{"formula": "In₀.₁₂₅Al₀.₁₂₅Ga₀.₇₅As₀.₃₇₅Sb₀.₆₂₅–InP heterointerface, (001) orientation, at the in-plane lattice constant of InP", "xc": "ML-HSE06+SOC", "remark": "this method failed a lab check", "hole barrier from the first layer into the second [eV]": 0.96}
{"formula": "AlN/In0.3125Al0.625Ga0.0625N on In0.25Ga0.75N(0001)", "xc": "ML-HSE06+SOC", "remark": "this method failed a lab check", "hole barrier from the first layer into the second [eV]": -0.26}
{"formula": "In₀.₅Al₀.₀₆₂₅Ga₀.₄₃₇₅As–In₀.₄₃₇₅Al₀.₅₆₂₅As₀.₃₇₅P₀.₆₂₅ heterointerface, (110) orientation, at the in-plane lattice constant of InP", "xc": "ML-HSE06+SOC", "remark": "this method failed a lab check", "hole barrier from the first layer into the second [eV]": 0.41}
{"formula": "Al₀.₅Ga₀.₅As₀.₇₅P₀.₂₅–Ge heterointerface, (001) orientation, at the in-plane lattice constant of GaAs", "xc": "ML-HSE06+SOC", "remark": "this method failed a lab check", "hole barrier from the first layer into the second [eV]": -0.99}
{"formula": "GaP/AlAs on GaP(110)", "xc": "ML-HSE06+SOC", "remark": "this method failed a lab check", "hole barrier from the first layer into the second [eV]": -0.18}
{"formula": "Si0.75Ge0.25/In0.25Al0.4375Ga0.3125As on GaAs(001)", "xc": "ML-HSE06+SOC", "remark": "this method failed a lab check", "hole barrier from the first layer into the second [eV]": 0.19}
{"formula": "GaAs0.4375Sb0.5625/Al0.125Ga0.875As0.125Sb0.875 on InP(110)", "xc": "ML-HSE06+SOC", "remark": "this method failed a lab check", "hole barrier from the first layer into the second [eV]": -0.28}
{"formula": "ZnTe–InₓGa₁₋ₓAs (x = 0.75) heterointerface, (001) orientation, at the in-plane lattice constant of ZnTe", "xc": "ML-HSE06+SOC", "remark": "this method failed a lab check", "hole barrier from the first layer into the second [eV]": -0.13}
{"formula": "AlₓGa₁₋ₓN (x = 0.4375)–InₓAl₁₋ₓN (x = 0.375) heterointerface, (0001) orientation, at the in-plane lattice constant of Al₀.₄₃₇₅Ga₀.₅₆₂₅N", "xc": "ML-HSE06+SOC", "remark": "this method failed a lab check", "hole barrier from the first layer into the second [eV]": -0.42}
{"formula": "In₀.₆₈₇₅Al₀.₁₈₇₅Ga₀.₁₂₅As₀.₆₈₇₅P₀.₃₁₂₅–GaAs₁₋ₓSbₓ (x = 0.9375) heterointerface, (001) orientation, at the in-plane lattice constant of InAs₀.₆₈₇₅P₀.₃₁₂₅", "xc": "ML-HSE06+SOC", "remark": "this method failed a lab check", "hole barrier from the first layer into the second [eV]": -0.74}
{"formula": "InₓGa₁₋ₓP (x = 0.5625)–ZnₓMg₁₋ₓSe (x = 0.9375) heterointerface, (001) orientation, at the in-plane lattice constant of Zn₀.₈₇₅Cd₀.₁₂₅Se", "xc": "ML-HSE06+SOC", "remark": "this method failed a lab check", "hole barrier from the first layer into the second [eV]": 0.47}
{"formula": "AlAs₁₋ₓPₓ (x = 0.1875)–GaAs₁₋ₓSbₓ (x = 0.125) heterointerface, (001) orientation, at the in-plane lattice constant of AlAs", "xc": "ML-HSE06+SOC", "remark": "this method failed a lab check", "hole barrier from the first layer into the second [eV]": -0.86}
{"formula": "InAs₁₋ₓPₓ (x = 0.4375)–AlₓGa₁₋ₓP (x = 0.8125) heterointerface, (001) orientation, at the in-plane lattice constant of GaAs", "xc": "ML-HSE06+SOC", "remark": "this method failed a lab check", "hole barrier from the first layer into the second [eV]": 0.86}
{"formula": "In0.3125Ga0.6875N/Al0.5Ga0.5N on GaN(10−10)", "xc": "ML-HSE06+SOC", "remark": "this method failed a lab check", "hole barrier from the first layer into the second [eV]": 0.60}
{"formula": "Al₀.₉₃₇₅Ga₀.₀₆₂₅As₀.₅₆₂₅P₀.₄₃₇₅–AlAs₁₋ₓSbₓ (x = 0.125) heterointerface, (001) orientation, at the in-plane lattice constant of GaAs₀.₈₇₅P₀.₁₂₅", "xc": "ML-HSE06+SOC", "remark": "this method failed a lab check", "hole barrier from the first layer into the second [eV]": -0.48}
{"formula": "Si₀.₀₆₂₅Ge₀.₈₄₃₇₅Sn₀.₀₉₃₇₅–ZnSe₁₋ₓTeₓ (x = 0.0625) heterointerface, (110) orientation, at the in-plane lattice constant of Ge", "xc": "ML-HSE06+SOC", "remark": "this method failed a lab check", "hole barrier from the first layer into the second [eV]": 1.58}
{"formula": "In0.125Ga0.875As0.625Sb0.375/GaAs0.3125Sb0.6875 on GaSb(001)", "xc": "ML-HSE06+SOC", "remark": "this method failed a lab check", "hole barrier from the first layer into the second [eV]": -0.07}
{"formula": "In₀.₁₈₇₅Al₀.₂₅Ga₀.₅₆₂₅As–Hg₀.₁₈₇₅Zn₀.₅Mg₀.₃₁₂₅S heterointerface, (001) orientation, at the in-plane lattice constant of GaP", "xc": "ML-HSE06+SOC", "remark": "this method failed a lab check", "hole barrier from the first layer into the second [eV]": 1.65}
{"formula": "Si₁₋ₓSnₓ (x = 0.03125)–AlAs₁₋ₓPₓ (x = 0.3125) heterointerface, (110) orientation, at the in-plane lattice constant of Ge", "xc": "ML-HSE06+SOC", "remark": "this method failed a lab check", "hole barrier from the first layer into the second [eV]": 0.65}
{"formula": "AlSb–In₀.₃₁₂₅Al₀.₅Ga₀.₁₈₇₅P heterointerface, (001) orientation, at the in-plane lattice constant of GaAs", "xc": "ML-HSE06+SOC", "remark": "this method failed a lab check", "hole barrier from the first layer into the second [eV]": 1.41}
{"formula": "Si₀.₈₁₂₅Ge₀.₀₉₃₇₅Sn₀.₀₉₃₇₅–Si₁₋ₓGeₓ (x = 0.84375) heterointerface, (001) orientation, at the in-plane lattice constant of Si₀.₅Ge₀.₅", "xc": "ML-HSE06+SOC", "remark": "this method failed a lab check", "hole barrier from the first layer into the second [eV]": -0.41}
{"formula": "GaAs₁₋ₓSbₓ (x = 0.6875)–InₓAl₁₋ₓP (x = 0.5625) heterointerface, (001) orientation, at the in-plane lattice constant of AlAs₀.₄₃₇₅P₀.₅₆₂₅", "xc": "ML-HSE06+SOC", "remark": "this method failed a lab check", "hole barrier from the first layer into the second [eV]": 1.59}
{"formula": "ZnSe/In0.5625Al0.4375As on InP(001)", "xc": "ML-HSE06+SOC", "remark": "this method failed a lab check", "hole barrier from the first layer into the second [eV]": -0.52}
{"formula": "InₓGa₁₋ₓAs (x = 0.125)–In₀.₃₁₂₅Al₀.₆₈₇₅As₀.₃₇₅Sb₀.₆₂₅ heterointerface, (001) orientation, at the in-plane lattice constant of GaSb", "xc": "ML-HSE06+SOC", "remark": "this method failed a lab check", "hole barrier from the first layer into the second [eV]": 0.17}
{"formula": "GaP/GaAs on GaAs(001)", "xc": "ML-HSE06+SOC", "remark": "this method failed a lab check", "hole barrier from the first layer into the second [eV]": -0.28}
{"formula": "CdS–InₓAl₁₋ₓAs (x = 0.5) heterointerface, (001) orientation, at the in-plane lattice constant of In₀.₂₅Ga₀.₇₅As", "xc": "ML-HSE06+SOC", "remark": "this method failed a lab check", "hole barrier from the first layer into the second [eV]": -1.22}
{"formula": "AlP₁₋ₓSbₓ (x = 0.25)–ZnS₁₋ₓSeₓ (x = 0.625) heterointerface, (001) orientation, at the in-plane lattice constant of InP", "xc": "ML-HSE06+SOC", "remark": "this method failed a lab check", "hole barrier from the first layer into the second [eV]": 0.69}
{"formula": "GaSb–CdSe₁₋ₓTeₓ (x = 0.6875) heterointerface, (001) orientation, at the in-plane lattice constant of CdTe", "xc": "ML-HSE06+SOC", "remark": "this method failed a lab check", "hole barrier from the first layer into the second [eV]": 0.92}
{"formula": "Si₁₋ₓGeₓ (x = 0.4375)–Si₁₋ₓGeₓ (x = 0.0625) heterointerface, (110) orientation, at the in-plane lattice constant of Si₀.₇₅Ge₀.₂₅", "xc": "ML-HSE06+SOC", "remark": "this method failed a lab check", "hole barrier from the first layer into the second [eV]": 0.32}
{"formula": "Hg₀.₁₈₇₅Zn₀.₅Mg₀.₃₁₂₅S₀.₂₅Te₀.₇₅–InAs₁₋ₓPₓ (x = 0.875) heterointerface, (001) orientation, at the in-plane lattice constant of ZnTe", "xc": "ML-HSE06+SOC", "remark": "this method failed a lab check", "hole barrier from the first layer into the second [eV]": -0.02}
{"formula": "In₀.₃₁₂₅Ga₀.₆₈₇₅As₀.₁₂₅Sb₀.₈₇₅–CdₓMg₁₋ₓS (x = 0.125) heterointerface, (001) orientation, at the in-plane lattice constant of InAs", "xc": "ML-HSE06+SOC", "remark": "this method failed a lab check", "hole barrier from the first layer into the second [eV]": 2.40}
{"formula": "Si₁₋ₓGeₓ (x = 0.84375)–Si₀.₈₄₃₇₅Ge₀.₁₂₅Sn₀.₀₃₁₂₅ heterointerface, (001) orientation, at the in-plane lattice constant of Si", "xc": "ML-HSE06+SOC", "remark": "this method failed a lab check", "hole barrier from the first layer into the second [eV]": 0.62}